# Estimates from a network trained on simulations for real and hypothetical materials

With ML-hybrid DFT (HSE06), we obtain for a Ti-on-N antisite (TiN) in ordered Zr0.75Ti0.25ZnN2 (No. 26) (remark: further charges may be stable) a transition level above valence band (0/-1) of 2.38 eV.
With ML-r2SCAN+rVV10, we obtain for Ca2AlBr7 (No. 62) (remark: without LO-TO splitting) a top optical phonon of 396 cm⁻¹.
With ML-DFT (r2SCAN), we obtain for melt-quenched amorphous HfO2-Bi2O3-B2O3-ZrO2 (molar ratio 68.3:11.6:10.4:9.8) (remark: a learned potential made the glass) a static dielectric constant of 18.9.
Calculations on a crystalline NbRu/HfO2 stack, with 4.5 O/nm² at the interface with ML-DFT (r2SCAN) (remark: a learned potential made the glass; this method failed a lab check) yield an effective work function of 4.37 eV.
Calculations on HfRh3 on top of InP(110) with ML-DFT (r2SCAN) yield an interface energy of 0.00 J/m².
Calculations on Hf4GeSi3 (P21/m) with ML-DFT (r2SCAN) (remark: without LO-TO splitting) yield a top optical phonon of 415 cm⁻¹.
With ML-r2SCAN+rVV10, we obtain for SrSn3S4 (Pm-3m) a plasma frequency of 1.13 eV.
Calculations on Ga2SiTe (No. 122) with ML-hybrid DFT (HSE06) yield an electronic permittivity of 11.5.